Approximate values from a learned model (not calculations).

Calculations on Tl13AgBiI3Cl15 (space group No. 2) with ML-r2SCAN+rVV10 yield a predicted energy gap including spin-orbit interaction of 0.88 eV. Calculations on CrRhAl2 (space group No. 225) with ML-r²SCAN yield an Im ε_inter at ħω = 1.25 eV of 13.2. With ML-r²SCAN, we obtain for Y2Rh9Pd (space group No. 123) a percentage of solar radiation absorbed by an opaque slab of 27.9 %. With ML-r²SCAN, we obtain for Hf27Pb2Co24Bi4 (space group No. 12) a Young's modulus E of 140 GPa. Calculations on LiAg3TiS4 (space group No. 15) with ML-r2SCAN with spin–orbit coupling yield a conduction band spin-splitting energy of 0.0 meV. With ML-r²SCAN, we obtain for Ba5Bi8AuO23 (space group No. 130) a Young's modulus E of 146 GPa. With ML-r²SCAN, we obtain for WCrFeLa (space group No. 216) an absorption cross section per unit volume of a small sphere in water from 400 to 700 nm of 10.4 μm²/μm³. Calculations on Ce3Zr3O8Se2 (space group No. 11) with ML-r2SCAN+U yield a mass density of 6.17 g cm⁻³. Calculations on Sc6Al4Zn2Ru5 (space group No. 147) with ML-r²SCAN yield an Im ε_inter at ħω = 2 eV of 21.1. With ML-r²SCAN, we obtain for RaBiO(AsO4) (space group No. 2) a polaron effective mass m*p (electron) of 1.88 m₀. With ML-r2SCAN shifted to the HSE06 gap, we obtain for Li2Ca2O(SO4)2 (space group No. 77) a refractive index perpendicular to the c axis at 589 nm of 1.62. Calculations on Cs2CrH5 (space group No. 123) with ML-r²SCAN yield a magnetization M of 0.000 μB per atom. Calculations on a film of Pt3Sn(111) on HfO2(100) (polar orthorhombic hafnia structure) with ML-r2SCAN+rVV10 yield a film–substrate separation of 2.01 angstrom. With ML-r2SCAN shifted to the HSE06 gap, we obtain for LiBeF3 (space group C2/c) a photovoltaic efficiency limit of a 0.5 μm film from direct optical transitions of 0.0 %. Calculations on K4HfMg4Tl4F20 (space group No. 4) with ML-r²SCAN yield a ΔHf (incl. SOC) of -3.24 eV per atom. Calculations on Ti2CoRh (space group I4/mmm) with ML-r²SCAN yield a K/μ of 2.52.